The numbers that follow are not calculations or measurements: all are machine-learned estimates of what the specified method would give. Some random noise has been added.

According to surrogate hybrid DFT (HSE06), the binding energy Eb (positive = bound) for neutral pair from neutral constituents for a nearest-neighbor Li_Cu–Ba_Cu pair in Cu2 O1 (Pn-3m) equals 0.80 eV.
Method: surrogate DFT (r2SCAN); property: segregation energy; structure: a single ruthenium interstitial at the junction of Mo and Si (100) (remark: an idealized interface); value: -2.3 eV.
Turning to a film of Cu (111) on β-gallia-type Ga$_{2}$O$_{3}$ (010) with 6.5e14 titanium atoms per square centimetre at the interface (remark: this method failed a lab check: a work of adhesion's change between two substrates), the surrogate r2SCAN+rVV10 interfacial work of separation (both surfaces relaxed, impurity retained by the one that binds it more strongly) amounts to 2.7 J/m^2.
Result for a substitutional beryllium atom at the plane of contact between amorphous TiO$_{2}$ and Si (100) (remark: an idealized interface; a learned potential made the glass), surrogate DFT (r2SCAN) level, interfacial dopant segregation energy: -1.3 eV.
[surrogate r2SCAN+rVV10] The relaxed work of separation (impurity left on the energetically preferred surface) for Cu (001) on CoSi (110) with 5.5e14 silicon atoms per square centimetre where the two meet (remark: this method has passed no lab check, and failed one on pairs that react) is 3.14 J/m^2.
